Estimated by a model fitted to DFT

Crystal, Case, Functional, Binding energy with the Fermi level at mid-gap [eV]
monoclinic HfO2, Li_Hf-W_Hf complex, ML-HSE06, 1.75